Estimates, from a fitted model

ML-estimated formation enthalpy [eV/atom]:
Ca3Rh, -0.31
HfB4, -0.62
Ti6GeN6, -1.60
Sr2CrO5, -2.67
BaBi2, -0.76
Ga2Ge2Se7, -0.53
Sr5Ca0.8Cd0.2O6, -3.04
GeBe2, -0.09
lutetium(III) bromide (No. 12), -2.12
MgCrS4, -0.91
Na3C2, 0.15
Bi4C3 (No. 166), 0.49
chromium disulfide, -0.76
SmTaH2O5, -2.70
Ti2W, -0.02
Sr2ZnSeO6, -2.20
ScSF, -3.09
Co3Si4 (No. 12), -0.39
LaAl12, -0.18
BiTe0.27Se0.73I, -0.32
AlH4C3O5, -1.20
Al2Ir, -0.83
O5N6, 0.20
K4CoO3, -1.41
RbRe4BrO17, -1.45
Y2Co3Cu3Si8, -0.50
V3P, -0.70
CsYBeO3, -3.07
WI4, -0.18
K2MgO2, -2.03
Tb2Yb3Al4Si10, -0.53
K2Mn2O3, -1.85